Learned estimates of DFT results for known or invented materials

We ran ML-r2SCAN with hybrid band edges on a-Ge$_{0.8}$B$_{0.2}$O$_{1.9}$ on a 4H-SiC substrate (remark: a learned potential made the glass; this method failed a lab check) and found that its conduction-edge offset (Ge$_{0.8}$B$_{0.2}$O$_{1.9}$ relative to 4H-SiC) is 0.54 eV.